# Machine-learning estimates for materials that may not exist (not calculations)

ML-r²SCAN predicts that La2SiNi3Ge3Pt (P-4m2) has an estimated band gap of 0.00 eV.

ML-HSE06+SOC gives a ZnSe/HgₓMg₁₋ₓS (x = 0.0625) heterostructure on a (001) GaAs₀.₉₃₇₅P₀.₀₆₂₅ substrate (remark: this method failed a lab check) a hole barrier from the first layer into the second of 1.36 eV.

ML-r²SCAN predicts that (Bi,Ge)O_x-inserted amorphous SiO₂/HfO₂ (inserted cations: 75% Bi, 25% Ge) (remark: a learned potential made the glass; this method failed a lab check; the HfO2 is largely crystalline) has a threshold shift of -0.615 V.

ML-r²SCAN+rVV10 with HSE06 band edges gives the Bi₄Si₃O₁₂(100)/RbDyS₂(0001) interface (remark: 4f levels left out) a valence offset (film less substrate) of -2.60 eV.

ML-HSE gives Li₂AmO₃ (Cmmm, #65) an estimated band gap of 1.88 eV.

ML-r²SCAN+rVV10 gives melt-quenched amorphous (La₂O₃)₀.₈₁₅(ZrO₂)₀.₁₄₈(Ta₂O₅)₀.₀₃₇ (remark: a learned potential made the glass) a density of 6.28 g/cm³.

ML-HSE06, on the structure from r²SCAN gives In₆WO₁₂ (Pbcn, #60) an electronic permittivity in HSE06 of 4.47.

ML-r²SCAN gives Ti3Fe5CoMoP5 (Amm2) an estimated band gap of 0.00 eV.

ML-r²SCAN predicts that TiGeO4 (F-43m) has a formation energy of -2.47 eV/atom.

ML-r²SCAN predicts that Li₂LuO₃ (P2₁/m, #11) has a bulk modulus of 90 GPa.

ML-HSE06+SOC predicts that an In₀.₆₈₇₅Al₀.₁₈₇₅Ga₀.₁₂₅As/InAs heterostructure on a (001) InP substrate (remark: this method failed a lab check) has an electron barrier from the first layer into the second of -0.29 eV.

ML-r²SCAN+rVV10 predicts that YPtSb(110)/cubic NiS(110) (remark: this method failed a lab check) has a work of separation of 1.72 J/m².

ML-r²SCAN+rVV10 with HSE06 band edges predicts that the YbIn(110)/Ge₃N₄(101̄0) interface, fit 2 (remark: this method failed a lab check) has an electron barrier of 1.50 eV.

ML-r²SCAN gives the ScPd/AlSb(001) interface an interface energy of 0.27 J/m².

ML-r²SCAN gives CoB₃₁O₄₈ (R3, #146) a bulk modulus of 28.9 GPa.

ML-r²SCAN+rVV10 with HSE06 band edges predicts that monolayer MoTe2 on Al(111) (remark: this method failed a lab check) has an electron barrier of 0.45 eV.